Ge-Te-Sb glass (29 at.% Te and 20 at.% Sb, balance Ge) by ML-r²SCAN+rVV10 (remark: a learned potential made the glass) → ρ 5.6 g/cm^3
tin hafnium indium gallium oxide glass (Hf/(Sn+Hf+In+Ga) = 0.27, In/(Sn+Hf+In+Ga) = 0.17, Ga/(Sn+Hf+In+Ga) = 0.17) by ML-r²SCAN+rVV10 (remark: a learned potential made the glass) → ρ 7.2 g/cm^3
amorphous Al72Ti28 oxide by ML-r²SCAN+rVV10 (remark: a learned potential made the glass) → ρ 3.4 g/cm^3
silicon gallium boron oxide glass (Ga/(Si+Ga+B) = 0.31, B/(Si+Ga+B) = 0.13) by ML-r²SCAN+rVV10 (remark: a learned potential made the glass) → ρ 2.8 g/cm^3
tin indium silicon zinc oxide glass (In/(Sn+In+Si+Zn) = 0.29, Si/(Sn+In+Si+Zn) = 0.28, Zn/(Sn+In+Si+Zn) = 0.14) by ML-r²SCAN+rVV10 (remark: a learned potential made the glass) → ρ 5.4 g/cm^3
AlBON glass (28.4 at.% Al, 16 at.% B, 34 at.% O and 21.7 at.% N) by ML-r²SCAN+rVV10 (remark: a learned potential made the glass) → ρ 2.8 g/cm^3
amorphous Al28S72 by ML-r²SCAN+rVV10 (remark: a learned potential made the glass) → ρ 2.3 g/cm^3
amorphous Al51Hf25Bi18Si6 oxide by ML-r²SCAN+rVV10 (remark: a learned potential made the glass) → ρ 6.2 g/cm^3
titanium hafnium niobium oxide glass (Hf/(Ti+Hf+Nb) = 0.27, Nb/(Ti+Hf+Nb) = 0.09) by ML-r²SCAN+rVV10 (remark: a learned potential made the glass) → ρ 5.6 g/cm^3
zinc lanthanum gallium tin oxide glass (La/(Zn+La+Ga+Sn) = 0.19, Ga/(Zn+La+Ga+Sn) = 0.19, Sn/(Zn+La+Ga+Sn) = 0.19) by ML-r²SCAN+rVV10 (remark: a learned potential made the glass) → ρ 6.0 g/cm^3
glassy Fe-B-Ta (28 at.% B and 21 at.% Ta, balance Fe) by ML-DFT (r2SCAN) (remark: a learned potential made the glass) → ρ 10.3 g/cm^3
amorphous Sn70Zn14S10Ga6 oxide by ML-r²SCAN+rVV10 (remark: a learned potential made the glass) → ρ 6.0 g/cm^3